Estimates for ideal, clean interfaces

We ran surrogate r²SCAN+rVV10 on YZn(111) on a PdCoO2(0001) substrate and found that its work of separation W_sep is 5.07 J/m2.

We ran surrogate r²SCAN+rVV10 on Cu3NbSe4(100) on a ZnSe(100) substrate and found that its work of separation W_sep is 0.76 J/m2.

When Pt2Ge3(201) on a HfTe2(0001) substrate is calculated with surrogate r²SCAN+rVV10, the work of separation W_sep is 0.55 J/m2.

When YbSi2(11-20) on a V(100) substrate is calculated with surrogate r²SCAN+rVV10, the work of separation W_sep is 3.6 J/m2.

When Ni(001)/Fe2P-structured Pd2Si(0001) is calculated with surrogate r²SCAN+rVV10 (remark: this method has passed no lab check, and failed one on pairs that react), the work of separation W_sep is 3.52 J/m2.

When CoGe(100) on a CoPt(001) substrate is calculated with surrogate r²SCAN+rVV10, the work of separation W_sep is 3.54 J/m2.

When R-3c Al2O3(01-12) on P21/c Sr2B2O5(101) is calculated with surrogate r²SCAN+rVV10, the work of separation W_sep is 0.8 J/m2.

When Fm-3m ScS(100) on Fm-3m NdSb(100) is calculated with surrogate r²SCAN+rVV10, the work of separation W_sep is 0.62 J/m2.